BaCo(SeO₃)₂(021) surface in Pnma, orthorhombic, from the bulk band edges; ML-r2SCAN+U; ionization potential 6.04 eV